Surrogate-model predictions for materials that may not exist (not calculations):

Ga₄Cu₄TeSe₃S₄ (space group Pma2), (111) slab | ML-r2SCAN+rVV10 | ionization potential (IP): 5.3 eV
BaGa₂Si₂N₅ (space group R3̄m), (011̄2) slab | ML-DFT (r2SCAN) | ionization potential (IP): 3.3 eV
SnCl₂·2H₂O (space group P2₁/c), (101) slab | ML-DFT (r2SCAN) | ionization potential (IP): 6.7 eV
InGaO₃ (space group Cmc2₁), (010) slab | ML-r2SCAN+rVV10 | ionization potential (IP): 7.3 eV
SrPbSeS (space group P4/mmm), (103) slab | ML-r2SCAN+rVV10 | ionization potential (IP): 4.2 eV
TlBiSi2O6 (space group P-1), (011) surface | ML-DFT (r2SCAN) | ionization potential (IP): 6.1 eV
Na₂PH (space group Cmcm), (010) slab | ML-DFT (r2SCAN) | ionization potential (IP): 3.1 eV
LaTeI (space group Pnma), (111) slab | ML-DFT (r2SCAN) | ionization potential (IP): 5.5 eV
RbAuBr₂ (space group C2/c), (010) slab | ML-r2SCAN+rVV10 | ionization potential (IP): 5.8 eV
Cu₂SiSe₃ (space group Cmc2₁), (010) slab | ML-DFT (r2SCAN) | ionization potential (IP): 5.1 eV
GaNbO3 (space group C2/m), (100) surface | ML-DFT (r2SCAN) | ionization potential (IP): 5.4 eV
TaCO₄ (space group R3̄), (0001) slab | ML-DFT (r2SCAN) | ionization potential (IP): 8.0 eV
MgGeP₂ (space group P4̄m2), (112) slab | ML-DFT (r2SCAN) | ionization potential (IP): 5.4 eV
NiAsO₄·H₂O (space group P1̄), (001) slab | ML-r2SCAN+rVV10 | ionization potential (IP): 7.0 eV
CdUTe₃ (space group P2₁/m), (100) slab | ML-DFT (r2SCAN) | ionization potential (IP): 5.2 eV
SiOS (space group Cmce), (101) slab | ML-r2SCAN+rVV10 | ionization potential (IP): 6.8 eV